Q: What does ML-DFT (r2SCAN) give for CoSn4 (space group P4/mmm)?
A: The ħω_p is 4.43 eV.

Q: What does ML-DFT (r2SCAN) give for Nd2 O12 W3 (space group C2/c)?
A: The electronic part of the relative permittivity (εel) is 3.73.

Task: estimate the ML-r2SCAN+rVV10 result for a neutral K-site vacancy in Al2 Bi2 K1 Na1 (space group P21/c) (K-rich conditions).
Answer: defect formation energy 1.61 eV

Q: What does ML-r2SCAN with HSE06 band edges give for Zr2Pd on top of ZnTe(001) (remark: this method failed a lab check)?
A: The electron barrier height is 1.12 eV.

Task: estimate the ML-DFT (r2SCAN) result for Al2 Ba1 P2 (space group P21/c) (300 K).
Answer: lattice thermal conductivity κl in the absence of isotopic disorder 3.3 W/(m K)

Q: What does ML-r2SCAN+rVV10 give for monoclinic ZrTe3(001) on top of orthorhombic PtGe2(101) (remark: this method failed a lab check)?
A: The interfacial work of separation is 0.82 J/m².

Q: What does ML-r2SCAN+U+rVV10 give for the (100) facet of Cl6 Ti1 Tl3 (space group C2/c) (from the bulk band edges)?
A: The VBM depth below vacuum is 5.24 eV.

Task: estimate the ML-r2SCAN+rVV10 with HSE06 band edges result for the cubic InAs(110)/cubic SrS(100) heterojunction.
Answer: valence-band edge of InAs above that of SrS 1.25 eV

Task: estimate the ML-DFT (r2SCAN) result for Ga7 O24 Sc1 Tl8 (space group R-3).
Answer: K0 176 GPa

Q: What does ML-r2SCAN+rVV10 give for amorphous (ZnO)0.44(SiO2)0.38(WO3)0.18 (remark: a learned potential made the glass)?
A: The ΔE_form is -2.33 eV per atom.

Task: estimate the ML model of a dielectric-dependent hybrid with spin–orbit coupling result for Sr0.5Ca0.5SnO3/CaHfO3 on a (001) K0.5Na0.5TaO3 substrate (remark: this method failed a lab check).
Answer: conduction-band edge of CaHfO3 above that of Sr0.5Ca0.5SnO3 2.27 eV

Task: estimate the ML-r2SCAN, quasi-harmonic to first order result for Cu2Al2O5 (space group P21/c).
Answer: mean linear thermal expansion coefficient at 300 K from r2SCAN 6.6 ppm/K

Task: estimate the ML-r2SCAN on a learned potential's paths result for Zn migration by the interstitial mechanism in NiZnGe (space group P4/nmm) (path: the easiest).
Answer: migration energy barrier 0.24 eV

Q: What does ML-DFT (r2SCAN) give for the Ni(S) alloy at 700 K?
A: The free energy change per solute atom on segregation from the bulk to grain boundaries is -1.22 eV.

Task: estimate the ML-r2SCAN+rVV10 with HSE06 band edges result for the 1L α-In2Se3 (tetrahedral In down)/NbSe2 interface (remark: this method failed a lab check).
Answer: electron barrier height 1.34 eV

Task: estimate the ML-DFT (r2SCAN) result for Cr3Si on AlGaSb2(001).
Answer: specific interface energy γi 1.99 J/m²

Task: estimate the ML-DFT (r2SCAN) result for a neutral Ga-site vacancy in Au3 Ga2 Sc1 (space group P6/mmm) (Ga-rich conditions).
Answer: defect formation energy 0.23 eV

Task: estimate the ML-DFT (r2SCAN) result for the (101) surface of Cu2GeSe2S (space group Imm2).
Answer: surface energy σ 0.36 J/m²

Task: estimate the ML-DFT (r2SCAN) result for the (01-13) surface of V2Ag (space group P-3m1).
Answer: work function Φ 4.10 eV

Q: What does ML-r2SCAN+rVV10 with HSE06 band edges give for the cubic SiGe(110)/rhombohedral GeTe(11-20) heterojunction?
A: The valence-band edge of SiGe above that of GeTe is -0.16 eV.

Task: estimate the ML-r2SCAN+rVV10 result for hexagonal AlN(11-20) on top of wurtzite-derived Zn2PN3(100) (remark: this method failed a lab check).
Answer: interfacial work of separation 3.99 J/m²

Q: What does ML-DFT (r2SCAN) give for CaZr10GaRh12 (space group P2/c)?
A: The ħω_p is 3.06 eV.

Q: What does ML-r2SCAN+rVV10 give for AgMg(110) on Mg-terminated cubic perovskite-structured KMgF3(001) (remark: this method failed a lab check)?
A: The interfacial work of separation is 0.55 J/m².

Task: estimate the ML-r2SCAN+rVV10 result for the (101) facet of Ge2 Ta1 Y1 (space group Pnma).
Answer: work function Φ 3.41 eV